Surrogate-model predictions

Q: What does estimated r2SCAN+rVV10 give for an Au(001) coating on Na₂O(111) (antifluorite type) (remark: this method failed a lab check: a work of adhesion's change between two substrates)?
A: The interfacial cleavage energy is 0.7 J m-2.

Task: estimate the estimated r2SCAN+rVV10 result for F-43m VFeSb(110) on Pnnm InS(100).
Answer: work of separation (WoS) 1.7 J m-2

Q: What does estimated r2SCAN+rVV10 give for a tetragonal Ta₂B(001)/tetragonal TiAlN₂(110) [rock salt (100)] junction?
A: The work of separation (WoS) is 3.6 J m-2.

Q: What does estimated r2SCAN+rVV10 give for a tetragonal WB(001)/brownmillerite Ba₂In₂O₅(100) junction (remark: this method failed a lab check: work of separation)?
A: The work of separation (WoS) is 2.2 J m-2.

Q: What does estimated r2SCAN+rVV10 give for a tetragonal MoSi₂(001)/tetragonal Y₂BiO₂(103) junction?
A: The work of separation (WoS) is 1.6 J m-2.

Q: What does estimated r2SCAN+rVV10 give for a 4H SiC(11-20)/tetragonal CaMoO₄(001) junction?
A: The work of separation (WoS) is 2.3 J m-2.

Q: What does estimated r2SCAN+rVV10 give for R-3m NaYS2(0001) on R-3m YOF(0001)?
A: The work of separation (WoS) is 0.4 J m-2.

Task: estimate the estimated r2SCAN+rVV10 result for a tetragonal CuInS₂(101)/rhombohedral NaRhO₂(0001) junction.
Answer: work of separation (WoS) 0.8 J m-2

Task: estimate the estimated r2SCAN+rVV10 result for Pm-3m SrHg(111) on I4/mcm Ta2Ni(110).
Answer: work of separation (WoS) 2.5 J m-2

Q: What does estimated r2SCAN+rVV10 give for a bcc Mo(100)/cubic RhSi(100) junction?
A: The work of separation (WoS) is 4.2 J m-2.

Task: estimate the estimated r2SCAN+rVV10 result for P2/c InTaO4(010) on R-3c TeO3(01-12).
Answer: work of separation (WoS) 1.9 J m-2

Q: What does estimated r2SCAN+rVV10 give for Zn(0001) on K-ended KMgF3(001) (cubic perovskite structure) (remark: this method failed a lab check: a work of adhesion's change between two substrates)?
A: The interfacial cleavage energy is 0.2 J m-2.

Q: What does estimated r2SCAN+rVV10 give for Fm-3m HfN(100) on P63/mmc Co(10-10)?
A: The work of separation (WoS) is 3.3 J m-2.

Task: estimate the estimated r2SCAN+rVV10 result for a rhombohedral RbYS₂(0001)/rock-salt MgO(100) junction.
Answer: work of separation (WoS) 0.2 J m-2

Q: What does estimated r2SCAN+rVV10 give for a Bi(0001) coating on CaMoO₄(001) (scheelite type) (remark: this method failed a lab check: a work of adhesion's change between two substrates)?
A: The interfacial cleavage energy is 0.3 J m-2.

Q: What does estimated r2SCAN+rVV10 give for a tetragonal Hf₅Te₄(100)/C15 YPt₂(110) junction?
A: The work of separation (WoS) is 1.5 J m-2.

Task: estimate the estimated r2SCAN+rVV10 result for an orthorhombic FeSe₂(010)/hexagonal Na₃P(10-10) junction.
Answer: work of separation (WoS) 0.6 J m-2

Q: What does estimated r2SCAN+rVV10 give for a Nb(110) coating on CaZrO₃(001) (orthorhombic perovskite type) (remark: this method failed a lab check: a work of adhesion's change between two substrates)?
A: The interfacial cleavage energy is 2 J m-2.

Task: estimate the estimated r2SCAN+rVV10 result for an orthorhombic CaTi₂O₄(001)/orthorhombic Pd₂B(101) junction.
Answer: work of separation (WoS) 2.1 J m-2

Q: What does estimated r2SCAN+rVV10 give for a WC-type MoP(10-10)/B2 HoMg(100) junction?
A: The work of separation (WoS) is 3.5 J m-2.

Task: estimate the estimated r2SCAN+rVV10 result for C2/m TaAs2(20-1) on P63/mcm Nb5N6(10-12).
Answer: work of separation (WoS) 1.8 J m-2

Q: What does estimated r2SCAN+rVV10 give for an antiperovskite Ti₃AlN(100)/β-Mo₂N(100) junction?
A: The work of separation (WoS) is 4.8 J m-2.

Task: estimate the estimated r2SCAN+rVV10 result for a CsCl-type SmRh(110)/Heusler Co₂FeSi(110) junction.
Answer: work of separation (WoS) 3.1 J m-2

Q: What does estimated r2SCAN+rVV10 give for a hexagonal V₂AlC(0001)/spinel Co₃O₄(111) junction (remark: this method failed a lab check: work of separation)?
A: The work of separation (WoS) is 4.6 J m-2.

Q: What does estimated r2SCAN+rVV10 give for a tetragonal YB₄(100)/cubic Fe(110) junction?
A: The work of separation (WoS) is 2.6 J m-2.

Q: What does estimated r2SCAN+rVV10 give for a trigonal Ti₃O(0001)/orthorhombic HfSi₂(010) junction?
A: The work of separation (WoS) is 5.2 J m-2.

Task: estimate the estimated r2SCAN+rVV10 result for a rock-salt NaI(100)/cubic GaN(111)A junction.
Answer: work of separation (WoS) 0.6 J m-2

Task: estimate the estimated r2SCAN+rVV10 result for a cubic K₂SiF₆(110)/trigonal Si₃N₄(10-10) junction.
Answer: work of separation (WoS) 1.1 J m-2

Q: What does estimated r2SCAN+rVV10 give for a β-W(100)/orthorhombic Ir₂Si(001) junction?
A: The work of separation (WoS) is 5.4 J m-2.

Q: What does estimated r2SCAN+rVV10 give for a hexagonal La(0001)/cubic Co₂MnSi(110) junction?
A: The work of separation (WoS) is 3.1 J m-2.

Task: estimate the estimated r2SCAN+rVV10 result for a Cu₃Au(111) coating on Si-terminated Mo₃Si(110) (A15 type) (remark: this method has passed no lab check, and failed one on pairs that react).
Answer: interfacial cleavage energy 2.8 J m-2

Q: What does estimated r2SCAN+rVV10 give for an α-Li₃N(11-20)/rock-salt TbN(100) junction?
A: The work of separation (WoS) is 1.4 J m-2.